Estimates, from a fitted model

Table. ML-estimated transverse acoustic velocity [km/s].
MgAg<sub>2</sub>S<sub>2</sub>, 1.99
Ni<sub>4</sub>Sb<sub>7.02</sub>Sn<sub>4.98</sub>, 2.38
Zr0.92Hf0.08, 2.32